Surrogate-model predictions

When a Ga atom at an interstitial site next to interstitial Li in wurtzite GaN is calculated with ML-predicted HSE06, the neutral-state association energy is 0.39 eV.
We ran ML-predicted HSE06 on a Mg atom occupying a Si site beside a C_Si substitution in Si-I and found that its complex binding energy for total charge 0 is 1.08 eV.
We ran ML-HSE06 on a missing Hf atom beside La replacing a Zr atom in HfZrO4 (space group Pc) (an ordered alloy) and found that its energy lowering upon pairing, La_Zr(+1) + v_Hf(0) → La_Zr–v_Hf(+1) is 1.62 eV.
We ran ML-HSE06 on the nearest-neighbour pair of a single Si atom replacing Hf and As substituting for Hf in HfO2 (space group Pca21) and found that its complex binding energy for total charge -1 is 0.64 eV.
When the 1NN complex of As occupying one Si site with a single Mg atom replacing Si in 4H-SiC is calculated with surrogate HSE06, the binding energy of the pair in charge state -1 is 0.9 eV.
We ran ML-HSE06 on Ca on Ga's site next to Mo on Ga's site in β-Ga2O3 (space group C2/m) and found that its binding energy (positive if they attract) (Ca_Ga(-1) + Mo_Ga(+2) → Ca_Ga–Mo_Ga(+1)) is 0.91 eV.